ML-r²SCAN gives scandium vanadate (101) in I41/a an ionization potential (IP) of 7.18 eV.
ML-r²SCAN predicts that copper germanium sulfide (010) in Pnma has an ionization potential (IP) of 5.10 eV.
ML-r2SCAN+U gives the (101) surface of LuVO4 in I41/amd an ionization potential (IP) of 6.33 eV.
ML-r²SCAN gives LaAg3Se3 (10-11) in R-3 an ionization potential (IP) of 5.13 eV.
ML-r²SCAN predicts that the (11-20) surface of LaMnO3 in P63cm has an ionization potential (IP) of 4.61 eV.
ML-r2SCAN+rVV10 predicts that LiCa2La2AsSe4 (31-2) in C2/m has an ionization potential (IP) of 4.39 eV.
ML-r2SCAN+U predicts that the (11-2) surface of La2ZnMnO6 in P21/c has an ionization potential (IP) of 6.08 eV.
ML-r²SCAN gives Zn2Ta2O7 (0001) in P3m1 an ionization potential (IP) of 7.11 eV.
ML-r2SCAN+rVV10 gives ordered Ba1.5Sr0.5CdAs2 (011) in Pmmn an ionization potential (IP) of 3.08 eV.
ML-r²SCAN predicts that the (01-12) surface of Y2(CrO4)3 in R-3c has an ionization potential (IP) of 8.19 eV.
ML-r²SCAN gives K3H5P4O14 (101) in C2/c an ionization potential (IP) of 7.02 eV.
ML-r²SCAN predicts that V13S16 (1-21) in P-1 has an ionization potential (IP) of 5.05 eV.